Task: estimate the ML-r²SCAN result for GaSn2 (P6222).
Answer: interband part of Im ε(ω) at a photon energy of 1.25 eV 66

Task: estimate the ML-r²SCAN result for Nb2Fe3Ir10W5 (P4/mmm, #123).
Answer: root mean square (RMS) electron velocity on the Fermi surface 5.2 ×10⁵ m/s